Machine-learning estimates, not calculations

1. tetragonal BaCu2O2(001) covered by tetragonal ThOS(001): surrogate r2SCAN+rVV10 work of separation 1.1 J/m²
2. P63/mcm Sc5Ge3(0001) on P-6m2 InSe(0001): surrogate r2SCAN+rVV10 (remark: this method failed a lab check: work of separation) work of separation 1.9 J/m²
3. tetragonal SrHBr(001) covered by hexagonal NbN(10-10): surrogate r2SCAN+rVV10 (remark: this method failed a lab check: work of separation) work of separation 0.36 J/m²
4. cubic InP(100) covered by tetragonal LaCuOSe(100): surrogate r2SCAN+rVV10 work of separation 0.94 J/m²
5. Pm-3m Pd3Sn(100) on I-42m Ag2ZnSnS4(001): surrogate r2SCAN+rVV10 (remark: this method failed a lab check: work of separation) work of separation 1.58 J/m²
6. F-43m AlSb(100) on Fm-3m LiF(100): surrogate r2SCAN+rVV10 work of separation 0.37 J/m²
7. Pm-3m SmRh(110) on Pm-3m Fe4N(100): surrogate r2SCAN+rVV10 work of separation 3.33 J/m²
8. cubic SrTl(111) covered by tetragonal Ba2Nb5O9(001): surrogate r2SCAN+rVV10 work of separation 1.61 J/m²
9. hexagonal BeO(11-20) covered by NaCl-type KH(100): surrogate r2SCAN+rVV10 work of separation 0.25 J/m²
10. cubic MgAl2O4(100) covered by marcasite-type NiSb2(110): surrogate r2SCAN+rVV10 (remark: this method failed a lab check: work of separation) work of separation 1.17 J/m²
11. rhombohedral Sr3P2O8(0001) covered by cubic CdTe(111)B: surrogate r2SCAN+rVV10 work of separation 0.49 J/m²
12. cubic RbI(110) covered by cubic NaBr(100): surrogate r2SCAN+rVV10 work of separation 0.2 J/m²
13. Ibam Ba2ZnBi2(011) on R-3m RbSmS2(0001): surrogate r2SCAN+rVV10 work of separation 0.31 J/m²
14. face-centered cubic Pt(111) covered by hexagonal MoN(10-11): surrogate r2SCAN+rVV10 work of separation 3.67 J/m²
15. R-3m NiCl2(0001) on P63/mmc K3Sb(0001): surrogate r2SCAN+rVV10 work of separation 0.33 J/m²
16. orthorhombic Bi2SiO5(100) covered by cubic Nb3Sn(110): surrogate r2SCAN+rVV10 (remark: this method failed a lab check: work of separation) work of separation 3.81 J/m²
17. tetragonal Mo3B2(100) covered by orthorhombic V2B3(010): surrogate r2SCAN+rVV10 work of separation 5.83 J/m²
18. tetragonal MnPd(001) covered by orthorhombic CaAg(010): surrogate r2SCAN+rVV10 work of separation 1.99 J/m²
19. β-Mn-type Mo3Al2C(100) covered by CsCl-type TiRe(100): surrogate r2SCAN+rVV10 work of separation 6.51 J/m²
20. orthorhombic CrB(010) covered by tetragonal CuAu(110): surrogate r2SCAN+rVV10 work of separation 3.2 J/m²
21. Fm-3m Li2Se(111) on P63/mmc Al5C3N(0001): surrogate r2SCAN+rVV10 work of separation 0.42 J/m²
22. cubic MgPd(110) covered by cubic HfRu(100): surrogate r2SCAN+rVV10 work of separation 3.25 J/m²
23. P3121 GaPO4(0001) on Fm-3m Rb2O(111): surrogate r2SCAN+rVV10 work of separation 1.24 J/m²
24. trigonal IrGe4(0001) covered by monoclinic TaTe2(20-1): surrogate r2SCAN+rVV10 work of separation 1.01 J/m²
25. hexagonal GaN(11-20) covered by body-centered cubic Li(110): surrogate r2SCAN+rVV10 (remark: this method failed a lab check: work of separation) work of separation 1.83 J/m²
26. P21 Te2O5(10-1) on P42/mnm SnO2(100): surrogate r2SCAN+rVV10 work of separation 1.88 J/m²
27. cubic SiC2N4(111) covered by cubic ScPt3(111): surrogate r2SCAN+rVV10 (remark: this method failed a lab check: work of separation) work of separation 1.55 J/m²
28. cubic NbO(110) covered by orthorhombic perovskite SrNbO3(100): surrogate r2SCAN+rVV10 work of separation 2.62 J/m²
29. tetragonal K2PtCl4(001) covered by MgCu2-type YNi2(100): surrogate r2SCAN+rVV10 (remark: this method failed a lab check: work of separation) work of separation 2.06 J/m²
30. Ce(111) on baddeleyite-structured HfO2(001): surrogate r2SCAN+rVV10 (remark: this method failed a lab check: a work of adhesion's change between two substrates) work of separation 2.11 J/m²
31. Pm-3m ZrRh3(110) on Pm-3n V3Si(110): surrogate r2SCAN+rVV10 work of separation 6.36 J/m²
32. tetragonal InGaP2(112) [zincblende (110)] covered by hexagonal TaS2(0001): surrogate r2SCAN+rVV10 (remark: this method failed a lab check: work of separation) work of separation 0.44 J/m²